Machine-learning estimates, not calculations

At the ML-predicted r2SCAN+rVV10 level, an YbIn(111)/LaNbO$_4$(010) junction (remark: this method failed a lab check: work of separation) shows an ideal work of separation of 1 J m⁻².
According to ML-predicted r2SCAN+rVV10, Pmn21 WTe2(001) on Pnma PtSi(100) has an ideal work of separation of 0.7 J m⁻².
According to ML-predicted r2SCAN+rVV10, I4/mmm MoSi2(001) on R3m Ga3PO7(11-20) (remark: this method failed a lab check: work of separation) has an ideal work of separation of 2.4 J m⁻².
At the ML-predicted r2SCAN+rVV10 level, a tetragonal MoO$_2$(101)/HoHg(110) junction shows an ideal work of separation of 3 J m⁻².